Machine-learning estimates for real and hypothetical materials (not calculations):

With ML-r2SCAN meta-GGA, we obtain for a (001) slab of AsCuGeZr (#129) an Ead of H using r²SCAN of -0.53 eV.

Calculations on the single-layer Bi2Te3/ZrTe2 interface with ML-r²SCAN+rVV10 with HSE06 band edges (remark: this method failed a lab check) yield an n-type Schottky barrier of -0.07 eV.

With ML-r2SCAN meta-GGA, we obtain for BiGaMg14 (#38) an E_form of -0.01 eV/atom.

With ML-r2SCAN meta-GGA, we obtain for the (101) surface of InAu4 (I4/m) a γ_surf of 0.86 J/m².

With ML-r²SCAN+rVV10, we obtain for the (001) surface of SrTiF6 (P42/mcm) an ionization potential (IP) of 9.69 eV.

Calculations on melt-quenched amorphous SiO2-SrO-B2O3 (35.7 mol% SrO and 8.1 mol% B2O3, balance SiO2) with ML-r2SCAN meta-GGA (remark: a learned potential made the glass) yield a DC dielectric constant of 7.26.

With ML-r2SCAN meta-GGA, we obtain for a (10-11) slab of C5Hf4InMoTa (#166) a γ_surf of 2.25 J/m².

Calculations on a (100) slab of Ba2S4Sn (#11) with ML-r²SCAN+rVV10 yield an ionization potential (IP) of 5.32 eV.